| Compound | Symmetry | Theory | Plasmonic quality factor −ε1/ε2 at 633 nm |
|---|---|---|---|
| YCu4Al2 | I4/mmm | ML-r²SCAN | 0.16 |